Estimates from a network trained on simulations for materials that may not exist (not simulated directly):

47.8SiO$_2$–41.1HfO$_2$–11.1B$_2$O$_3$ glass (mol%) / ML-r2SCAN+rVV10 (remark: a learned potential made the glass) / density: 4.67 g/cm³
amorphous Zn65In20Mg10Ga5 oxide / ML-r2SCAN+rVV10 (remark: a learned potential made the glass) / density: 5.65 g/cm³
Ge$_{38}$Te$_{44}$S$_{18}$ glass / ML-r2SCAN+rVV10 (remark: a learned potential made the glass) / density: 4.83 g/cm³
Zr$_{0.63}$Y$_{0.37}$O$_{1.682}$N$_{0.089}$ glass / ML-r2SCAN+rVV10 (remark: a learned potential made the glass) / density: 5.36 g/cm³
amorphous Ta59Ti26Hf15 oxide / ML-r2SCAN+rVV10 (remark: a learned potential made the glass) / density: 7.07 g/cm³
amorphous Si38B38Zr15Ba9 oxynitride with 26% N / ML-r2SCAN+rVV10 (remark: a learned potential made the glass) / density: 3.20 g/cm³
B$_{26}$Te$_{56}$Se$_{18}$ glass / ML-r2SCAN+rVV10 (remark: a learned potential made the glass) / density: 4.76 g/cm³
67.5SiO$_2$–32.5Nb$_2$O$_5$ glass (mol%) / ML-r2SCAN+rVV10 (remark: a learned potential made the glass) / density: 3.17 g/cm³
Ti$_{0.42}$Hf$_{0.3}$Al$_{0.28}$O$_{1.24}$N$_{0.413}$ glass / ML-r2SCAN+rVV10 (remark: a learned potential made the glass) / density: 5.87 g/cm³
Hf$_{0.71}$Al$_{0.29}$O$_{1.372}$N$_{0.322}$ glass / ML-r2SCAN+rVV10 (remark: a learned potential made the glass) / density: 8.27 g/cm³
Sb$_{16}$Ge$_{25}$In$_{15}$Te$_{44}$ glass / ML-r2SCAN+rVV10 (remark: a learned potential made the glass) / density: 5.80 g/cm³
Ge$_{17}$Sb$_{22}$Se$_{61}$ glass / ML-r2SCAN+rVV10 (remark: a learned potential made the glass) / density: 4.74 g/cm³
72.8SiO$_2$–18.5TiO$_2$–8.7B$_2$O$_3$ glass (mol%) / ML-r2SCAN+rVV10 (remark: a learned potential made the glass) / density: 2.33 g/cm³
In$_{0.58}$Zn$_{0.42}$O$_{0.455}$N$_{0.556}$ glass / ML-r2SCAN+rVV10 (remark: a learned potential made the glass) / density: 6.41 g/cm³
Ge$_{29}$Si$_5$S$_{44}$Se$_{22}$ glass / ML-r2SCAN+rVV10 (remark: a learned potential made the glass) / density: 3.10 g/cm³
amorphous Si92Al8 oxynitride with 66% N / ML-r2SCAN+rVV10 (remark: a learned potential made the glass) / density: 2.89 g/cm³
Ge$_{12}$P$_{10}$Se$_{78}$ glass / ML-r2SCAN+rVV10 (remark: a learned potential made the glass) / density: 4.05 g/cm³
amorphous Sb44Al33C18Hf5 oxynitride with 35% N / ML-r2SCAN+rVV10 (remark: a learned potential made the glass) / density: 5.14 g/cm³
Ge$_{25}$Sb$_{22}$Se$_{37}$Te$_{16}$ glass / ML-r2SCAN+rVV10 (remark: a learned potential made the glass) / density: 5.20 g/cm³
non-crystalline Si$_{30.5}$Y$_{6.3}$Al$_{2.8}$O$_{32}$N$_{28.4}$ / ML-r2SCAN+rVV10 (remark: a learned potential made the glass) / density: 3.25 g/cm³
amorphous Si83B13Ta4 oxide / ML-r2SCAN+rVV10 (remark: a learned potential made the glass) / density: 2.36 g/cm³
W$_{54}$Cu$_{21}$N$_{12}$Hf$_{13}$ glass / ML-r2SCAN (remark: a learned potential made the glass) / density: 15.42 g/cm³
La$_{0.71}$Y$_{0.29}$O$_{1.327}$N$_{0.115}$ glass / ML-r2SCAN+rVV10 (remark: a learned potential made the glass) / density: 5.86 g/cm³
57.6ZrO$_2$–29.4HfO$_2$–13Al$_2$O$_3$ glass (mol%) / ML-r2SCAN+rVV10 (remark: a learned potential made the glass) / density: 6.20 g/cm³
54HfO$_2$–46GeO$_2$ glass (mol%) / ML-r2SCAN+rVV10 (remark: a learned potential made the glass) / density: 6.92 g/cm³
glassy Nb$_{86}$Zr$_{14}$ / ML-r2SCAN (remark: a learned potential made the glass) / density: 7.97 g/cm³
glassy Sb$_2$Lu$_{81}$Ge$_{17}$ / ML-r2SCAN+rVV10 (remark: a learned potential made the glass) / density: 10.62 g/cm³
64.9ZnO–32ZrO$_2$–3.1Ga$_2$O$_3$ glass (mol%) / ML-r2SCAN+rVV10 (remark: a learned potential made the glass) / density: 5.50 g/cm³
amorphous Al69Si24Zr7 oxide / ML-r2SCAN+rVV10 (remark: a learned potential made the glass) / density: 3.13 g/cm³
72.6TiO$_2$–22.9La$_2$O$_3$–4.5Nb$_2$O$_5$ glass (mol%) / ML-r2SCAN+rVV10 (remark: a learned potential made the glass) / density: 5.00 g/cm³
Bi$_5$Ta$_{91}$Se$_4$ glass / ML-r2SCAN+rVV10 (remark: a learned potential made the glass) / density: 15.23 g/cm³
amorphous Ge69Nb31 oxide / ML-r2SCAN+rVV10 (remark: a learned potential made the glass) / density: 3.79 g/cm³